{"formula": "FrRbS", "sg": "No. 166", "xc": "ML-r2SCAN", "conduction-band effective mass along c [m₀]": 0.31}
{"formula": "Mg8Pd2Al", "sg": "C2/m", "xc": "ML-r2SCAN", "ε″ (interband, 0.5 eV)": 104}
{"formula": "Ba3Sn2MoO9", "sg": "No. 12", "xc": "ML-r2SCAN+U and HSE06", "optical index n": 2.11}
{"formula": "Rb2ZnP2O7", "sg": "No. 14", "xc": "ML-r2SCAN", "F_vib(100 K) [meV/atom]": 76.1}
{"formula": "Rb2NaCeTe4", "sg": "No. 10", "xc": "ML-r2SCAN+rVV10", "electron effective mass m_n* (density of states) [m₀]": 20.0}
{"formula": "CoBi4I2N4Cl", "sg": "No. 2", "xc": "ML-r2SCAN shifted to the HSE06 gap+SOC", "static refractive index n(0)": 2.90}
{"formula": "SrAl", "sg": "Cmcm", "xc": "ML-r2SCAN+rVV10", "elastic modulus (E) [GPa]": 50}
{"formula": "Na2Pt3S4", "sg": "No. 69", "case": "at 300 K", "xc": "ML-r2SCAN", "C_v-weighted anharmonic phonon linewidth as % of frequency": 2.82}